Surrogate-model predictions

| Compound | Symmetry | Case | Method | Remark | Result |
|---|---|---|---|---|---|
| orthorhombic Si2N2O | Cmc2_1 | Cl–K defect pair (Cl_O–K_Si) | ML-HSE06 | - | complex binding energy for neutral defects (> 0 is attractive) 6.26 eV |
| 4H-SiC | P63mc | Al on Si's site next to interstitial N | surrogate HSE06 | shallow levels aren't counted | (2+/+) level relative to the valence band maximum 0.15 eV |
| cubic Y2O3 | - | Se–Ta defect pair (Se_O–Ta_Y) | ML-HSE06 | - | complex binding energy for (Se_O–Ta_Y)× formed from Se_O× + Ta_Y× (> 0 is attractive) 0.92 eV |
| B1 MgO | - | Ga–Ni defect pair (Ga_Mg–Ni_i) | surrogate HSE06 | shallow levels aren't counted | (3+/2+) level relative to the valence band maximum 1.76 eV |
| hexagonal BN | P6_3/mmc | interstitial Lu (Lu_i) diffusion, singly positive | estimated r²SCAN | - | migration barrier 0.34 eV |
| monoclinic HfO2 | P21/c | Hf on O's site next to interstitial H | ML-estimated HSE06 | shallow levels aren't counted | (+/0) level relative to the valence band maximum 4 eV |
| bixbyite In2O3 | Ia-3 | interstitial P (P_i) diffusion, triply positive | surrogate r²SCAN | - | migration barrier 1.62 eV |
| α-quartz SiO2 | P3_221 | Na–O defect pair (Na_i–O_i) | ML-HSE06 | - | complex binding energy for Fermi energy at the conduction band edge (> 0 is attractive) 0.89 eV |